Approximate values from a learned model for known or invented materials (not simulated directly).

c-BN (001) covered by HfAl3 / ML-r2SCAN with HSE06 band edges (remark: this method failed a lab check) / electron barrier 2.8 eV
β-Ga2O3 (010) covered by IrGe / ML-r2SCAN with HSE06 band edges (remark: this method failed a lab check) / electron barrier 0.8 eV
β-Ga2O3 (100) covered by GdSi / ML-r2SCAN with HSE06 band edges (remark: this method failed a lab check; 4f levels left out) / electron barrier 0.0 eV
β-Ga2O3 (001) covered by Y3Ge5 / ML-r2SCAN with HSE06 band edges (remark: this method failed a lab check) / electron barrier 0.0 eV
SiGe (100) covered by Nb3Ga2 / ML-r2SCAN with HSE06 band edges (remark: this method failed a lab check) / electron barrier 0.5 eV
Si (100) covered by Sc5Sn3 / ML-r2SCAN with HSE06 band edges (remark: this method failed a lab check) / electron barrier 0.1 eV
ReO3 on CdZnTe2(110) / ML-r2SCAN with HSE06 band edges (remark: this method failed a lab check) / electron barrier 1.2 eV
AlGaSb2 (110) covered by Nb4N5 / ML-r2SCAN with HSE06 band edges (remark: this method failed a lab check) / electron barrier 0.5 eV